Estimates, from a fitted model

# ML-estimated bulk modulus [gigapascals]; ML-estimated melting temperature [K]; ML-estimated enthalpy of formation [eV atom⁻¹]
Ca7Br16: 19 1018 -2.31
LuMgAu2: 100 1608 -0.75
CeCoO3: 160 1812 -2.71
LiBa2Ge2As4: 40 1278 -0.74
GdPPtO6: 150 1630 -2.38
CaYbI5: 14 926 -1.65
Na3SnF7: 35 990 -2.90
Cd2Ir2N7: 200 1233 0.41
LiBrO3: 30 567 -0.74
Yb2P2O7: 120 1749 -3.18
HoFe3SO7: 100 1475 -2.08
I4/mmm BaInIO2: 52 1490 -2.18
RhSbS4: 44 1022 -0.40
Na0.4Ca0.6Fe0.46Ti0.54Si2O6: 130 1562 -3.01
Nb0.4Ta0.6N0.927: 340 2892 -1.25
Lu0.01La0.99: 27 1191 -0.03
Lu6SO12: 160 2232 -3.47
KEuMo2O8: 62 1366 -2.53
TbCu1.16Ga10.84: 75 743 -0.24
Fe3P0.62Se0.38: 140 1304 -0.25
BaSeCl4: 20 740 -1.63
TiCo12: 180 1545 -0.10
Zr0.7Nb0.3Si2: 150 2076 -0.68
Mn2GeS3.92Se0.08: 54 1313 -0.79